Estimates, from a fitted model

For each compound: ML-estimated Debye temperature θ_D [K]; ML-estimated energy of formation [eV per atom]; ML-estimated melting point [K]; ML-estimated volume per atom [Å³]; ML-estimated bulk modulus B [GPa]
TaPTi: 430 -1.0 2543 15.1 190
La2.95Nd0.05Ni1.89Sn7: 250 -0.70 1369 25 75
Al2Ba2O8TeTl2: 260 -2.4 1390 18.1 55
CdH5C4Br3O6: 200 -0.77 450 14.4 13
InBMo: 420 -0.20 1707 14.0 180
NdNiSi: 270 -0.77 1589 19.2 110
TiNbZrN3: 670 -1.6 2874 10.8 280
SrNi5P3: 400 -0.75 1540 13.7 140
AgSb2Eu: 200 -0.68 1171 26 48
Mg0.97Li0.03: 400 -0.02 857 23 35
GaHfNbSi3: 470 -0.60 1784 15.9 150
Ti5Ni2Se6O30: 450 -1.7 1160 12.6 68
As5GaSb2: 250 -0.09 779 25 46
Se0.9S0.1: 150 0.01 467 27 15
LaSi3Cl: 360 -0.9 1263 21 70
Ba17Tb16Zn8Pt4O57: 360 -3.0 1898 14.8 130